Surrogate-model predictions

formula; theory; remark; result
LaRh (010) (Cmcm)/V3B4 (110) (Immm); ML-predicted r2SCAN+rVV10; -; work of separation per unit area 2.93 J m⁻²
Be (0001)/BeAl2O4 (101) (olivine type) interface; ML-predicted r2SCAN+rVV10; this method failed a lab check: a work of adhesion's change between two substrates; interface separation energy 1.16 J m⁻²
Fm-3m Au(100) on R-3m RbLaS2(10-11); ML-predicted r2SCAN+rVV10; this method failed a lab check: work of separation; work of separation per unit area 0.72 J m⁻²
Cr (110) (Im-3m)/Mo3Si (100) (Pm-3n); ML-predicted r2SCAN+rVV10; -; work of separation per unit area 4.43 J m⁻²
SrAg5 (0001) (P6/mmm)/TiAl (110) (P4/mmm); ML-predicted r2SCAN+rVV10; -; work of separation per unit area 2.48 J m⁻²
MgBr2 (0001) (P-3m1)/Cs2TeBr6 (111) (Fm-3m); ML-predicted r2SCAN+rVV10; -; work of separation per unit area 0.18 J m⁻²
YbIn (100) (Pm-3m)/ScPt3 (100) (Pm-3m); ML-predicted r2SCAN+rVV10; -; work of separation per unit area 3.57 J m⁻²
ErMg (110) (Pm-3m)/NaCl (110) (Fm-3m); ML-predicted r2SCAN+rVV10; this method failed a lab check: work of separation; work of separation per unit area 0.81 J m⁻²
Fd-3m YNi2(111) on Pmmn TaNi3(001); ML-predicted r2SCAN+rVV10; -; work of separation per unit area 3.81 J m⁻²
Y (0001)/LaAlO3 (11−20) (rhombohedral perovskite type) interface; ML-predicted r2SCAN+rVV10; this method failed a lab check: a work of adhesion's change between two substrates; interface separation energy 2.33 J m⁻²
Tb (10-10) (P63/mmc)/LaZn5 (0001) (P6/mmm); ML-predicted r2SCAN+rVV10; -; work of separation per unit area 2.69 J m⁻²
Li2Se (110) (Fm-3m)/Lu2Sn2O7 (110) (Fd-3m); ML-predicted r2SCAN+rVV10; -; work of separation per unit area 0.75 J m⁻²
RuS2 (100) (Pa-3)/InGaP2 (001) (P-4m2) [zincblende (100)]; ML-predicted r2SCAN+rVV10; -; work of separation per unit area 1.48 J m⁻²
Zr5Al3C (10-10) (P63/mcm)/BaSrTi2O6 (100) (I4mm) [perovskite (110)]; ML-predicted r2SCAN+rVV10; this method failed a lab check: work of separation; work of separation per unit area 2.08 J m⁻²
WC (10-10) (P-6m2)/YPt3 (100) (Pm-3m); ML-predicted r2SCAN+rVV10; -; work of separation per unit area 4.7 J m⁻²
P3121 BiPO4(0001) on R-3m RbLuSe2(0001); ML-predicted r2SCAN+rVV10; -; work of separation per unit area 0.57 J m⁻²